BaRhAl4Ge2 [P4/mmm] / ML-DFT (r2SCAN) / predicted E_gap: 0.00 eV
CaIn6Ag4Sn2B [Pm] / ML-DFT (r2SCAN) / shear modulus: 20.2 GPa